{"compound": "film of SrZnF4 (001) (I4_1/a) on SrTiO3 (110) (Pm-3m)", "method": "ML-r2SCAN+rVV10", "remark": "this method failed a lab check", "interfacial work of separation [J m-2]": 1.7}
{"compound": "SnCr4TiSc2O12", "space_group": "R3, no. 146", "system": "at 300 K", "method": "ML-r2SCAN+U", "isotope-pure lattice thermal conductivity (LTC) [W/(m·K)]": 10}
{"compound": "PdWO4", "space_group": "Pccm", "method": "ML-DFT (r2SCAN)", "K_0 [GPa]": 70}
{"compound": "BaPd2SnS4", "space_group": "C2", "system": "S vacancy, in the growth that favours it most", "method": "ML-r2SCAN with HSE06 band edges", "remark": "further charges may be stable", "energy of defect formation with the Fermi level at the gap centre [eV]": 1.2}
{"compound": "KB3H8", "space_group": "P21/m", "method": "ML-DFT (r2SCAN)", "formation energy [eV/atom]": -0.3}
{"compound": "NpFrSe2", "space_group": "P6_3/mmc, no. 194", "method": "ML-r2SCAN+rVV10", "electron effective mass m* [m0]": 0.4}
{"compound": "Sn3Mg6As4P2I6", "space_group": "P1, no. 1", "method": "ML-DFT (r2SCAN)", "high-frequency dielectric constant ε_∞ (r2SCAN)": 5.9}
{"compound": "Mg4Sb4Te7O7", "space_group": "P1, no. 1", "method": "ML-DFT (r2SCAN)", "ion-clamped dielectric constant": 9}